Learned estimates of DFT results for known or invented materials:

- tetragonal TlInSe$_{2}$(100) on top of cubic InAs(111)A: ML-r2SCAN+rVV10 (remark: this method failed a lab check) work of separation W$_{sep}$ 0.6 J m-2